Estimates, from a fitted model

For each compound: ML-estimated direct band gap [eV]; ML-estimated volume per atom [Å³]
Na2Zn3As4Si = 1.5 21.2
Cd0.97Cu0.03O = 2.1 13.00
LaH6C3O9 [P-1] = 5.1 10.50
CoAl2Se4 = 1.7 23.0
Li3Se4Ta = 3.2 26.2
FeGe4P4 = 1.0 17.46
KPr2AgS4 [Cmcm] = 2.3 25.4
CdCr2Te4 = 0.9 27.4